Estimated by a model fitted to DFT

monoclinic hafnium oxide, complex of a niobium dopant on a hafnium site and vanadium in an interstitial position | estimated HSE06 hybrid DFT | association energy for neutral defects (positive means attraction): 0.64 eV
3C-silicon carbide, complex of a boron dopant on a carbon site and chromium in an interstitial position | ML-predicted HSE06 hybrid DFT | association energy for (B_C-Cr_i)× from B_C′ + Cr_i• (positive means attraction): 1.16 eV